Predictions of a model fitted to DFT for possibly hypothetical materials.

Fe3Zn (space group P63/mmc) was studied in ML-r²SCAN, where its ħω_p equals 5.2 eV.
Within ML-r²SCAN, Ta4Mn (space group No. 166) is found to have a ħω_p of 5.6 eV.
titanium ditelluride (space group No. 164) was studied in ML-r²SCAN+rVV10, from the Fermi surface, where its mean free-carrier plasma frequency ωpl equals 2.8 eV.
Within ML-r²SCAN, MgIr2Ge2 (space group No. 129) is found to have a ħω_p of 4.2 eV.
RbTi10O3N8 (space group No. 166) was studied in ML-r²SCAN+rVV10, where its ħω_p equals 3.4 eV.
Ba4CaZn6Ag (space group No. 69) was studied in ML-r²SCAN, where its ħω_p equals 3.1 eV.
Within ML-r²SCAN, TbPd2Ga (space group No. 62) is found to have a ħω_p of 3.4 eV.
Within ML-r²SCAN, YScIn2 (space group No. 123) is found to have a ħω_p of 3.8 eV.
Within ML-r²SCAN, Sc6CoSn2 (space group P-62m) is found to have a ħω_p of 2.4 eV.
Within ML-r²SCAN, TiRh4Zn2Al (space group No. 123) is found to have a ħω_p of 4.1 eV.
Within ML-r²SCAN, Ba3Li9As2 (space group No. 71) is found to have a ħω_p of 2.1 eV.
BaHf3 (space group No. 225) was studied in ML-r²SCAN, where its ħω_p equals 3.7 eV.
La9BiSb2Se3N2 (space group No. 42) was studied in ML-r²SCAN+rVV10, where its ħω_p equals 2.3 eV.
Within ML-r²SCAN, Ag2Fe8Ga (space group No. 12) is found to have a ħω_p of 5.2 eV.
Within ML-r²SCAN, Co7NiSi16 (space group Fm-3m) is found to have a ħω_p of 5.8 eV.
Ba2Hg3Sb15 (space group No. 146) was studied in ML-r²SCAN, from the Fermi surface, where its mean free-carrier plasma frequency ωpl equals 1.9 eV.
Within ML-r²SCAN, MnIr5Ga4 (space group No. 123) is found to have a ħω_p of 4.2 eV.
CaTiNSe (space group No. 164) was studied in ML-r²SCAN, where its ħω_p equals 2.1 eV.
Ca2TiAl3Tc2Rh2 (space group No. 6) was studied in ML-r²SCAN, where its ħω_p equals 3.0 eV.
Ag3Al5 (space group Cm) was studied in ML-r²SCAN, where its ħω_p equals 7.0 eV.
Within ML-r²SCAN+rVV10, BaSrFeGe (space group No. 160) is found to have a ħω_p of 1.7 eV.
Within ML-r²SCAN+rVV10, MnV2Se4S2 (space group P3m1) is found to have a ħω_p of 0.8 eV.
Within ML-r²SCAN, Hf2Zr6Sn2Au (space group No. 71) is found to have a ħω_p of 2.9 eV.
Pt2ZrGa (space group No. 63) was studied in ML-r²SCAN, where its ħω_p equals 4.0 eV.